# Surrogate-model predictions for materials that may not exist (not simulated directly)

Within an ML model of a dielectric-dependent hybrid + spin-orbit coupling, the KTa0.75Sb0.25O3/KTa0.5Nb0.5O3 heterojunction grown on KTaO3(001) (remark: this method failed a lab check) is found to have a valence band step from KTa0.5Nb0.5O3 to KTa0.75Sb0.25O3 of -0.30 eV. Y0.5Bi0.5ScO3/PbHf0.25Ti0.75O3 on KNb0.5Sb0.5O3(001) was studied in an ML model of a dielectric-dependent hybrid + spin-orbit coupling (remark: this method failed a lab check), where its valence band step from PbHf0.25Ti0.75O3 to Y0.5Bi0.5ScO3 equals -0.05 eV. the β-(In0.125Ga0.875)2O3/β-Al1.25In0.5Ga0.25O3 heterojunction grown on β-Al0.25In0.25Ga1.5O3(010) was studied in an ML model of a dielectric-dependent hybrid + spin-orbit coupling (remark: this method failed a lab check), where its valence band step from β-Al1.25In0.5Ga0.25O3 to β-In0.25Ga1.75O3 equals 0.12 eV. the β-InGaO3/β-Al1.25In0.5Ga0.25O3 heterojunction grown on β-Al0.75Ga1.25O3(−201) was studied in an ML model of a dielectric-dependent hybrid + spin-orbit coupling (remark: this method failed a lab check), where its valence band step from β-Al1.25In0.5Ga0.25O3 to β-InGaO3 equals 0.45 eV. the β-AlIn0.25Ga0.75O3/β-(In0.125Ga0.875)2O3 heterojunction grown on β-Al0.5Ga1.5O3(001) was studied in an ML model of a dielectric-dependent hybrid + spin-orbit coupling (remark: this method failed a lab check), where its valence band step from β-In0.25Ga1.75O3 to β-AlIn0.25Ga0.75O3 equals -0.16 eV. Within an ML model of a dielectric-dependent hybrid + spin-orbit coupling, SrHf0.25Sn0.75O3/Ba0.5Pb0.5TiO3 on SrTiO3(001) (remark: this method failed a lab check) is found to have a valence band step from Ba0.5Pb0.5TiO3 to SrHf0.25Sn0.75O3 of -1.70 eV. the Ba0.5Pb0.5Ti0.5Ge0.5O3/PbHf0.75Ti0.25O3 heterojunction grown on SrTiO3(001) was studied in an ML model of a dielectric-dependent hybrid + spin-orbit coupling (remark: this method failed a lab check), where its valence band step from PbHf0.75Ti0.25O3 to Ba0.5Pb0.5Ti0.5Ge0.5O3 equals -0.32 eV. Within an ML model of a dielectric-dependent hybrid + spin-orbit coupling, the NaTaO3/YInO3 heterojunction grown on La0.5Bi0.5Al0.75Sc0.25O3(001) (remark: this method failed a lab check) is found to have a valence band step from YInO3 to NaTaO3 of -0.60 eV. PbSnO3/SrZr0.25Sn0.75O3 on LaScO3(001) was studied in an ML model of a dielectric-dependent hybrid + spin-orbit coupling (remark: this method failed a lab check), where its valence band step from SrZr0.25Sn0.75O3 to PbSnO3 equals 1.12 eV. Within an ML model of a dielectric-dependent hybrid + spin-orbit coupling, the La0.5Y0.5ScO3/PbTiO3 heterojunction grown on LaGaO3(001) (remark: this method failed a lab check) is found to have a valence band step from PbTiO3 to La0.5Y0.5ScO3 of -1.13 eV. Within an ML model of a dielectric-dependent hybrid + spin-orbit coupling, β-AlIn0.25Ga0.75O3/β-Al0.5In0.5GaO3 on β-Al1.25In0.5Ga0.25O3(−201) (remark: this method failed a lab check) is found to have a valence band step from β-Al0.5In0.5GaO3 to β-AlIn0.25Ga0.75O3 of -0.46 eV. Within an ML model of a dielectric-dependent hybrid + spin-orbit coupling, the SrZrO3/Ba0.5Sr0.5HfO3 heterojunction grown on GdScO3(001) (remark: this method failed a lab check) is found to have a valence band step from Ba0.5Sr0.5HfO3 to SrZrO3 of -0.02 eV. Within an ML model of a dielectric-dependent hybrid + spin-orbit coupling, LaGa0.25Sc0.75O3/LaInO3 on PbSnO3(001) (remark: this method failed a lab check) is found to have a valence band step from LaInO3 to LaGa0.25Sc0.75O3 of -0.20 eV. Within an ML model of a dielectric-dependent hybrid + spin-orbit coupling, the Sr0.5Ca0.5TiO3/PbHf0.5Ti0.5O3 heterojunction grown on PbTiO3(001) (remark: this method failed a lab check) is found to have a valence band step from PbHf0.5Ti0.5O3 to Sr0.5Ca0.5TiO3 of -0.87 eV. Within an ML model of a dielectric-dependent hybrid + spin-orbit coupling, KSbO3/Ba0.5Sr0.5Ti0.25Ge0.75O3 on LaGaO3(001) (remark: this method failed a lab check) is found to have a valence band step from Ba0.5Sr0.5Ti0.25Ge0.75O3 to KSbO3 of -0.70 eV. Within an ML model of a dielectric-dependent hybrid + spin-orbit coupling, the La0.5Bi0.5Lu0.5Y0.5O3/BaZrO3 heterojunction grown on LaYO3(001) (remark: this method failed a lab check) is found to have a valence band step from BaZrO3 to La0.5Bi0.5Lu0.5Y0.5O3 of 0.94 eV. Within an ML model of a dielectric-dependent hybrid + spin-orbit coupling, the β-Ga2O3/β-(In0.25Ga0.75)2O3 heterojunction grown on β-Al0.75In0.25GaO3(001) (remark: this method failed a lab check) is found to have a valence band step from β-In0.5Ga1.5O3 to β-Ga2O3 of -0.14 eV. CaSnO3/SrZr0.75Ti0.25O3 on SrTiO3(001) was studied in an ML model of a dielectric-dependent hybrid + spin-orbit coupling (remark: this method failed a lab check), where its valence band step from SrZr0.75Ti0.25O3 to CaSnO3 equals -0.49 eV. Within an ML model of a dielectric-dependent hybrid + spin-orbit coupling, AgTaO3/SrTiO3 on KTa0.5Sb0.5O3(001) (remark: this method failed a lab check) is found to have a valence band step from SrTiO3 to AgTaO3 of 0.26 eV. Within an ML model of a dielectric-dependent hybrid + spin-orbit coupling, the CaSnO3/SrHf0.25Ti0.75O3 heterojunction grown on LaInO3(001) (remark: this method failed a lab check) is found to have a valence band step from SrHf0.25Ti0.75O3 to CaSnO3 of -0.81 eV. AgNbO3/KTaO3 on LaAlO3(001) was studied in an ML model of a dielectric-dependent hybrid + spin-orbit coupling (remark: this method failed a lab check), where its valence band step from KTaO3 to AgNbO3 equals 1.30 eV. Within an ML model of a dielectric-dependent hybrid + spin-orbit coupling, β-In0.25Ga1.75O3/β-Al1.5Ga0.5O3 on β-Ga2O3(010) (remark: this method failed a lab check) is found to have a valence band step from β-Al1.5Ga0.5O3 to β-In0.25Ga1.75O3 of 0.09 eV. Within an ML model of a dielectric-dependent hybrid + spin-orbit coupling, the KTaO3/NaSbO3 heterojunction grown on LaScO3(001) (remark: this method failed a lab check) is found to have a valence band step from NaSbO3 to KTaO3 of 0.35 eV. the CaZr0.5Hf0.5O3/BaSnO3 heterojunction grown on KTaO3(001) was studied in an ML model of a dielectric-dependent hybrid + spin-orbit coupling (remark: this method failed a lab check), where its valence band step from BaSnO3 to CaZr0.5Hf0.5O3 equals 0.22 eV.